Machine-learning estimates, not calculations

ML-predicted DFT-HSE06 run on 4H-SiC in #186, substitutional Mg impurity at the C site paired with a substitutional Sb impurity at the C site finished: binding energy (positive if they attract) (Mg_C(+2) + Sb_C(+1) → Mg_C–Sb_C(+3)) = 0.23 eV
ML-predicted DFT-HSE06 run on diamond cubic Si in Fd-3m, interstitial Co next to interstitial Fe finished: binding energy (positive if they attract) (Co_i(+1) + Fe_i(+1) → Co_i–Fe_i(+2)) = -0.18 eV
surrogate DFT-HSE06 run on α-Al2O3 in #167, substitutional Ge impurity at the Al site paired with a substitutional In impurity at the Al site finished: binding energy (positive if they attract) (Fermi level at the conduction band's bottom) = -0.33 eV
ML-predicted DFT-HSE06 run on HfZrO4 in Pc, Al on Zr's site next to a vacancy of Hf, an ordered alloy finished: binding energy (positive if they attract) (between neutral defects) = 1.02 eV
ML-DFT-HSE06 run on monoclinic HfO2 in P21/c, N on O's site next to a vacancy of Hf finished: binding energy (positive if they attract) (Fermi level at the host's own trapped hole's level) = 3.74 eV
ML-estimated DFT-HSE06 run on wurtzite GaN, substitutional Ca impurity at the Ga site paired with a substitutional Y impurity at the Ga site finished: binding energy (positive if they attract) (Ca_Ga(-1) + Y_Ga(0) → Ca_Ga–Y_Ga(-1)) = -0.07 eV
ML-predicted DFT-HSE06 run on cubic Y2O3 in Ia-3, Lu on Y's site next to Mo on Y's site finished: binding energy (positive if they attract) (Lu_Y(0) + Mo_Y(+3) → Lu_Y–Mo_Y(+3)) = 0.13 eV
ML-DFT-HSE06 run on wurtzite AlN in #186, substitutional O impurity at the N site paired with a substitutional P impurity at the Al site finished: binding energy (positive if they attract) (O_N(+1) + P_Al(0) → O_N–P_Al(+1)) = 1.28 eV
ML-DFT-HSE06 run on monoclinic Ga2O3, substitutional Se impurity at the O site paired with a N interstitial defect finished: binding energy (positive if they attract) (between neutral defects) = -0.17 eV
ML-predicted DFT-HSE06 run on bixbyite In2O3 in Ia-3, Na on In's site next to interstitial F finished: binding energy (positive if they attract) (Na_In(-1) + F_i(0) → Na_In–F_i(-1)) = 1.02 eV